Machine-learning estimates, not calculations

[ML-r2SCAN+rVV10] P6/mmm ThIr5(10-10) on Pbcn V2C(111): work of separation = 5.1 J/m²
[ML-r2SCAN+rVV10] CoAl (110) on MoB (112) (α-MoB type) (remark: this method has passed no lab check, and failed one on pairs that react): work of separation = 4 J/m²
[ML-r2SCAN+rVV10] Mo₃Si (100) on a TaAs (001) substrate: work of separation = 5.5 J/m²
[ML-r2SCAN+rVV10] LaBi (100) on a RbCl (100) substrate (remark: this method failed a lab check: work of separation): work of separation = 0.5 J/m²